- ThH4C8O6 [P-1]: ML-r2SCAN and r2SCAN+rVV10 high-frequency dielectric constant ε∞ 3.18